Estimates, from a fitted model

Columns: ML-estimated v_T [km/s]; ML-estimated melting point [kelvin]; ML-estimated bulk modulus K [GPa]; ML-estimated total thermal conductivity [W/(m K)]
zirconium cobalt iridium antimonide ZrCo0.8Ir0.2Sb (F-43m, #216): 3.0, 1942, 140, 11.2
calcium magnesium phosphide CaMg2P2: 4.3, 1801, 58, 6.7
manganese nickel copper sulfide MnNi1.5Cu0.5S: 2.6, 1232, 100, 12.4
KBaHBrCl: 1.9, 959, 24, 1.07
Yb2Y: 1.3, 1138, 21, 1.64
Cu2ZnSnO4: 2.5, 1408, 130, 4.70
Be2Zn3Si2As5P: 3.4, 1397, 78, 6.3
RbEu(NiAs)4: 2.0, 1324, 48, 12.3
calcium nitride Ca7N8: 3.9, 1397, 72, 5.1
Rh3GeC2: 3.0, 1481, 210, 13.9
BaNi2P0.16As1.84: 2.2, 1421, 66, 13.7
Nb2SiS10: 2.1, 888, 17, 2.46
InGeSe3: 1.8, 1024, 38, 1.47
C4.9N0.1O6: 2.0, 419, 12, 4.09
AsI5: 1.1, 385, 9, 0.64
SiZr3: 3.2, 2060, 110, 6.6